To the reader: each result here is what a machine-learned model estimates the named functional would give, not a calculation or measurement. Some random noise has been added.

When the O interstitial at the boundary between Si(001) and a film of V3Ge (relaxed from COD 1538974) (remark: an idealized interface) is treated with surrogate r2SCAN, the best-site segregation energy is 1.0 eV.
The surrogate r2SCAN value of the bulk-to-interface transfer energy (dopant energy at the best interface site minus that in the semiconductor) for Zr5Si3 on Si(111) with Ti at an interstitial site at the interface (remark: an idealized interface) is about -2.28 eV.
According to surrogate r2SCAN, the segregation energy (final minus initial energy as the dopant leaves the semiconductor interior for the best interface site) for the Hf_i defect at the interface of Si(110) with an overlayer of ErSb (remark: an idealized interface) equals -2.53 eV.
For the YGe (CrB type)/Si(111) interface with the Co interstitial (remark: an idealized interface), surrogate r2SCAN gives the interfacial segregation energy as -1.4 eV.
What does surrogate r2SCAN give for the solute segregation energy (energy with the dopant at its preferred interface site less that with it in the semiconductor) of the YZn3 (relaxed from COD 2106397)/Si(110) interface with P occupying one Si site (remark: an idealized interface)? -1.3 eV.
Surrogate r2SCAN | P on the Ge sublattice at the Yb3Ge5/Ge(111) interface (remark: an idealized interface) | segregation energy (final minus initial energy as the dopant leaves the semiconductor interior for the best interface site) | -1.1 eV
Result for an extra O atom between lattice sites at the boundary between Si(001) and a film of amorphous Zr0.9Y0.1O1.95 (remark: an idealized interface; a learned potential made the glass), surrogate r2SCAN level, dopant segregation energy (positive if the dopant prefers the semiconductor interior to every interface site): about -2.15 eV.
Method: surrogate r2SCAN; property: interface segregation energy; structure: P at a site normally held by Si at an interface site in the HfGe/Si(111) stack (remark: an idealized interface); value: -0.6 eV.
Surrogate r2SCAN predicts the energy of segregation (dopant at the optimal interface site minus dopant in the semiconductor) for an interstitial Cu atom where Sc2Pt meets Si(111) (remark: an idealized interface) to be about -1.14 eV.
Within surrogate r2SCAN, the dopant segregation energy for C occupying one Ge site at the interface of NiAs on Ge(001) (remark: an idealized interface) comes to -0.8 eV.
In the case of the YSn3/Ge(001) interface with Zr at an interstitial site (remark: an idealized interface), the dopant segregation energy from surrogate r2SCAN is about -2.7 eV.
In the surrogate r2SCAN description of Hf at an interstitial site at the junction of Nb3Pt and Si(001) (remark: an idealized interface), the interface segregation energy is -2.62 eV.
The surrogate r2SCAN value of the interface segregation energy (lowest-energy interface site minus semiconductor bulk site) for an interface between Pd and Si(001) containing interstitial W (remark: an idealized interface) is -1.83 eV.
Our surrogate r2SCAN estimate of the interface segregation energy for a substitutional Se atom at the plane of contact between YGa6 and Si(111) (remark: an idealized interface) is about -1.84 eV.
